Machine-learning estimates, not calculations

At the estimated r2SCAN+rVV10 level, cubic Li (110) on cubic YNi₂ (100) shows a W_sep of 1.8 J/m^2.

According to estimated r2SCAN+rVV10, P41212 MgAs4(100) on Pnma CaTiO3(010) has a W_sep of 0.67 J/m^2.

According to estimated r2SCAN+rVV10, tetragonal MnIr (110) on tetragonal YSi₂ (001) has a W_sep of 3.87 J/m^2.

According to estimated r2SCAN+rVV10, tetragonal InGaSb₂ (100) [zincblende (110)] on cubic CdTe (110) has a W_sep of 0.92 J/m^2.

At the estimated r2SCAN+rVV10 level, hexagonal Ta₄AlC₃ (0001) on cubic IrSb₃ (110) (remark: this method failed a lab check: work of separation) shows a W_sep of 2.98 J/m^2.

At the estimated r2SCAN+rVV10 level, trigonal Hf₂N₂S (0001) on cubic PbSe (100) shows a W_sep of 0.66 J/m^2.

At the estimated r2SCAN+rVV10 level, cubic Cs (110) on hexagonal Sr (101̄1) shows a W_sep of 0.33 J/m^2.

According to estimated r2SCAN+rVV10, Pm-3m NiAl(111) on Im-3m Li(100) has a W_sep of 2.48 J/m^2.

At the estimated r2SCAN+rVV10 level, cubic YPt₂ (111) on orthorhombic Na₂PtO₂ (011) (remark: this method failed a lab check: work of separation) shows a W_sep of 1.52 J/m^2.

According to estimated r2SCAN+rVV10, trigonal SrMg₂N₂ (101̄1) on tetragonal ZrO₂ (100) has a W_sep of 1.81 J/m^2.

According to estimated r2SCAN+rVV10, P63/mcm Y5Si3(10-10) on Cmcm CrB(111) has a W_sep of 3.45 J/m^2.

According to estimated r2SCAN+rVV10, rhombohedral Ni₃Se₂ (011̄2) on rhombohedral RbHoSe₂ (101̄4) (remark: this method failed a lab check: work of separation) has a W_sep of 0.42 J/m^2.